Learned estimates of DFT results for materials that may not exist (not first-principles results).

| compound | method | remark | static relative permittivity |
|---|---|---|---|
| amorphous (SiO$_2$)$_{0.619}$(Al$_2$O$_3$)$_{0.29}$(MgO)$_{0.09}$ | ML-r²SCAN | a learned potential made the glass | 5.9 |
| amorphous Hf60Al25Sc15 oxynitride with 65% N | ML-r²SCAN | a learned potential made the glass | 22 |
| amorphous (TiO$_2$)$_{0.765}$(Y$_2$O$_3$)$_{0.167}$(La$_2$O$_3$)$_{0.068}$ | ML-r²SCAN | a learned potential made the glass | 26 |
| amorphous Zn90Pt10 oxide | ML-r²SCAN | a learned potential made the glass | 13 |
| amorphous (HfO$_2$)$_{0.624}$(ZrO$_2$)$_{0.317}$(La$_2$O$_3$)$_{0.058}$ | ML-r²SCAN | a learned potential made the glass | 21 |
| amorphous In$_2$O$_3$–Ga$_2$O$_3$–SnO$_2$ (35.5 mol% In$_2$O$_3$, 25.8 mol% Ga$_2$O$_3$, 38.7 mol% SnO$_2$) | ML-r²SCAN | a learned potential made the glass | 15 |
| amorphous (Nb$_2$O$_5$)$_{0.37}$(TiO$_2$)$_{0.384}$(ZrO$_2$)$_{0.247}$ | ML-r²SCAN | a learned potential made the glass | 25 |
| amorphous La$_{62}$In$_{29}$Se$_9$ (at.%) | ML-r²SCAN | a learned potential made the glass | 21 |
| amorphous Ge$_{32}$Te$_{20}$Se$_{32}$S$_{16}$ (at.%) | ML-r²SCAN | a learned potential made the glass | 11 |
| amorphous TiO$_2$–TeO$_2$ (77 mol% TiO$_2$, 23 mol% TeO$_2$) | ML-r²SCAN | a learned potential made the glass | 28 |
| amorphous Y$_{0.6}$Hf$_{0.4}$O$_{1.035}$N$_{0.443}$ | ML-r²SCAN | a learned potential made the glass | 21 |
| amorphous Zr54B31Nb15 at 2.628 g/cm³ | ML-r²SCAN | a learned potential made the glass | 17 |
| amorphous (B$_2$O$_3$)$_{0.514}$(In$_2$O$_3$)$_{0.355}$(TiO$_2$)$_{0.131}$ | ML-r²SCAN | a learned potential made the glass | 10 |
| amorphous Hf53Y19Al15La13 oxide | ML-r²SCAN | a learned potential made the glass | 19 |
| amorphous Hf$_{0.83}$Zr$_{0.17}$O$_{1.357}$N$_{0.429}$ | ML-r²SCAN | a learned potential made the glass | 23 |
| amorphous Si64P23Ti13 oxide | ML-r²SCAN | a learned potential made the glass | 4.9 |
| amorphous Si71Ge15B14 oxide | ML-r²SCAN | a learned potential made the glass | 3.9 |
| amorphous (BaO)$_{0.66}$(SiO$_2$)$_{0.16}$(WO$_3$)$_{0.12}$(MgO)$_{0.06}$ | ML-r²SCAN | a learned potential made the glass | 14 |
| amorphous W$_{0.78}$La$_{0.11}$Y$_{0.11}$O$_{2.399}$N$_{0.181}$ | ML-r²SCAN | a learned potential made the glass | 12 |
| amorphous B48Nb28Zn24 oxide | ML-r²SCAN | a learned potential made the glass | 11 |
| amorphous (Ta$_2$O$_5$)$_{0.6}$(BaO)$_{0.256}$(SiO$_2$)$_{0.144}$ | ML-r²SCAN | a learned potential made the glass | 16 |
| amorphous (Bi$_2$O$_3$)$_{0.408}$(ZrO$_2$)$_{0.592}$ | ML-r²SCAN | a learned potential made the glass | 25 |
| amorphous H60Zr16N24 at 2.353 g/cm³ | ML-r²SCAN | a learned potential made the glass | 13 |
| amorphous Si62Al38 oxynitride with 10% N | ML-r²SCAN | a learned potential made the glass | 5.6 |